These calculated values have been blurred a little, so none is exact

H in an interstitial position complexed with Hf-site Sc (H$_{i}$–Sc$_{Hf}$) in baddeleyite-type HfO$_{2}$ was studied in approximate HSE06, where its binding energy for Fermi level in the middle of the gap (energy released on pairing) equals 0.39 eV.